ML estimates for materials that may not exist (not simulated directly).

## BaO8S2Zn (R-3)
ML-r²SCAN results
effective mass of holes: 4 mₑ

## MoN4Si2 (P213)
ML-r²SCAN results
G: 96 GPa